Surrogate-model predictions

{"compound": "zinc-blende GaAs", "system": "Ta_Ga-Co_i complex", "method": "surrogate HSE06", "binding energy (positive if they attract) (between neutral defects) [eV]": 0.3}
{"compound": "cubic GaP", "system": "nearest-neighbour configuration of an extra Cl atom between lattice sites and substitutional Be on the Ga site", "method": "surrogate HSE06", "neutral binding energy [eV]": 2.14}
{"compound": "4H-SiC", "system": "nearest-neighbour pair of S at a site normally held by Si and Sn at a site normally held by C", "method": "estimated HSE06", "Fermi-level-dependent binding energy at the valence band's top [eV]": 0.05}
{"compound": "Hf0.5Zr0.5O2 in hafnia's polar orthorhombic form, with Hf and Zr in alternate (001) planes", "system": "interstitial Fe atoms in the +1 charge state", "method": "ML-r2SCAN", "migration barrier [eV]": 1.9}
{"compound": "fluorite CaF2", "system": "Si on the F site paired with a F vacancy in the -2 charge state", "method": "surrogate r2SCAN", "migration energy [eV]": 2.39}
{"compound": "beta-Ga2O3", "space_group": "C2/m", "system": "Al on Ga's site next to C on Ga's site", "method": "ML-HSE06", "binding energy with pair and constituents neutral [eV]": 0.05}
{"compound": "rutile SnO2", "system": "C_O-Mg_Sn pair", "method": "surrogate HSE06", "binding energy for E_F pinned at mid-gap [eV]": 4.85}
{"compound": "bixbyite In2O3", "system": "interstitial Pt, q = 0", "method": "estimated r2SCAN", "migration barrier [eV]": 1.31}
{"compound": "bixbyite Y2O3", "system": "nearest-neighbor pair of a N interstitial and a Lu atom occupying an Y site", "method": "ML-estimated HSE06", "remark": "shallow levels aren't counted", "(-2/-3) level measured from the valence band maximum [eV]": 4.39}
{"compound": "α-SnO", "system": "nearest-neighbour configuration of Be at an interstitial site and a single H interstitial", "method": "surrogate HSE06", "binding energy of the neutral pair [eV]": -0.08}
{"compound": "α-Al2O3", "system": "+2 state of interstitial Si", "method": "ML-estimated r2SCAN", "diffusion barrier [eV]": 2.57}
{"compound": "w-AlN", "system": "Li on Al's site next to interstitial Ni", "method": "ML-HSE06", "binding energy (positive if they attract) (Li_Al(-1) + Ni_i(+2) → Li_Al–Ni_i(+1)) [eV]": 2.56}
{"compound": "2H-MoS2", "space_group": "P63/mmc", "system": "F on S's site next to interstitial vanadium (V, which isn't a vacancy)", "method": "ML-estimated hybrid DFT (HSE06)", "remark": "shallow levels aren't counted", "(2+/1+) defect level above the top of the valence band [eV]": 0.4}
{"compound": "monoclinic HfO2", "system": "first-neighbour pair formed by substitutional Ba on the Hf site and Sr substituting for Hf", "method": "ML-HSE06", "energy lowering upon pairing, Ba_Hf(0) + Sr_Hf(0) → Ba_Hf–Sr_Hf(0) [eV]": 1.71}
{"compound": "c-Si", "system": "nearest-neighbour configuration of the Ni interstitial and the Si interstitial", "method": "ML-predicted HSE06", "binding energy evaluated at mid-gap [eV]": 0.61}
{"compound": "zircon-type ZrSiO4", "system": "F on the O site paired with a K_i interstitial", "method": "ML-estimated HSE06", "binding energy of the pair in charge state +2 [eV]": -0.24}
{"compound": "wurtzite GaN", "space_group": "P63mc", "system": "complex of interstitial Fe and an extra, interstitial H atom", "method": "surrogate HSE06", "remark": "shallow levels aren't counted", "E(+3/+2) − E_VBM [eV]": 0.39}
{"compound": "zinc-blende SiGe", "space_group": "F-43m", "system": "complex formed by Si-site P and the vanadium interstitial, an ordered alloy", "method": "ML-HSE06 hybrid DFT", "remark": "shallow levels aren't counted", "trap level Et − Ev (+/2+) [eV]": 0.47}
{"compound": "hexagonal La2O3", "system": "Hf on La's site next to Te on O's site", "method": "ML-estimated HSE06", "remark": "shallow levels aren't counted", "transition level above valence band (+1/-1) [eV]": 4.79}
{"compound": "wurtzite BeO", "system": "W on the Be site paired with a Be vacancy with charge 0", "method": "estimated r2SCAN", "rate-limiting migration barrier [eV]": 2.8}
{"compound": "zinc-blende CdTe", "system": "Re occupying one Cd site immediately neighbouring F on the Te sublattice", "method": "ML-predicted HSE06", "E_B (neutral) [eV]": 0.68}
{"compound": "zinc-blende InP", "system": "Mn atom occupying an In site beside a Cd atom occupying an In site", "method": "surrogate HSE06", "reaction energy gain for Cd_In(-1) + Mn_In(-1) → Cd_In–Mn_In(-2) [eV]": -0.27}
{"compound": "MgO", "space_group": "Fm-3m", "system": "Cl_O + V_O complex with charge +3, rock-salt", "method": "surrogate HSE06", "long-range migration barrier [eV]": 2.28}
{"compound": "rhombohedral LaAlO3", "space_group": "R-3c", "system": "F on O's site next to Sc on La's site", "method": "ML-estimated HSE06", "binding energy (positive if they attract) (F_O(+1) + Sc_La(0) → F_O–Sc_La(+1)) [eV]": 0.16}